Estimates for ideal, clean interfaces

SrMg(100)/LiBr(100) junction | ML-predicted r²SCAN+rVV10 (remark: this method failed a lab check: work of separation) | W_sep: 0.35 J m-2
ZrRu(111)/Sr₂Si(100) junction | ML-predicted r²SCAN+rVV10 (remark: this method failed a lab check: work of separation) | W_sep: 2.38 J m-2
I4/mmm ZrH2(101) on Pnma Sr2Sn(001) | ML-predicted r²SCAN+rVV10 (remark: this method failed a lab check: work of separation) | W_sep: 1.04 J m-2
HoS(100)/CaZnF₄(101) junction | ML-predicted r²SCAN+rVV10 (remark: this method failed a lab check: work of separation) | W_sep: 1.44 J m-2
TaSi₂(0001)/Al(111) junction | ML-predicted r²SCAN+rVV10 | W_sep: 3.3 J m-2
SiC(110) (F4̄3m)/Sc₂S₃(001) junction | ML-predicted r²SCAN+rVV10 | W_sep: 1.12 J m-2
BiF₃(100)/SrO(100) junction | ML-predicted r²SCAN+rVV10 | W_sep: 0.86 J m-2
MoGe₂(100)/YRh₂(111) junction | ML-predicted r²SCAN+rVV10 | W_sep: 3.32 J m-2
Nb₃Ge(110)/PdTe(101̄0) junction | ML-predicted r²SCAN+rVV10 | W_sep: 3.36 J m-2
TiAl(101)/Ga-ended Ti₂GaC(0001) (211 MAX structure) interface | ML-predicted r²SCAN+rVV10 (remark: this method has passed no lab check, and failed one on pairs that react) | W_sep: 3.27 J m-2
Pd₄S(100)/CoCr₂O₄(111) junction | ML-predicted r²SCAN+rVV10 (remark: this method failed a lab check: work of separation) | W_sep: 1.92 J m-2
LaTe(100)/Ga(001) junction | ML-predicted r²SCAN+rVV10 | W_sep: 1.37 J m-2
Pt₂Si(101)/WP₂(010) junction | ML-predicted r²SCAN+rVV10 | W_sep: 1.83 J m-2
δ-NbN(100)/MgF₂(110) junction | ML-predicted r²SCAN+rVV10 (remark: this method failed a lab check: work of separation) | W_sep: 0.9 J m-2
ZrMo₂(111)/Pd(100) junction | ML-predicted r²SCAN+rVV10 | W_sep: 5.25 J m-2
La(001)/NaF(110) (rock salt structure) interface | ML-predicted r²SCAN+rVV10 (remark: this method failed a lab check: a work of adhesion's change between two substrates) | W_sep: 0.74 J m-2